Neither calculated nor measured, every value below is a machine-learned model's estimate of what the named method would find. Some random noise has been added.

The table lists the ML-HSE06 binding energy (positive if they attract) (between neutral defects) for a lanthanum substitutional on boron neighboring a cadmium substitutional on boron in BN (boron nitride) (No. 216) as 0.3 eV.
ML-r2SCAN puts the best-site segregation energy for an extra copper atom between lattice sites at the interface of Si(001) with an overlayer of a-Al0.6Nd0.4O1.5 (remark: an idealized interface; a learned potential made the glass) at -0.3 eV.
The value we adopt for the ML-HSE06 binding energy (positive if they attract) (between neutral defects) of the $\mathrm{F_{Si}}$-$\mathrm{Ba_{Si}}$ complex in zinc-blende SiGe (F$\bar{4}$3m, chemically ordered alloy) is 2.6 eV.
For a film of Pt3Sn(111) on V-terminated VB2(0001) with 7.0 atoms of chlorine per square nanometre at the interface (remark: not checked against measurements), the work of separation expected from ML-r2SCAN is 0.21 J m-2.
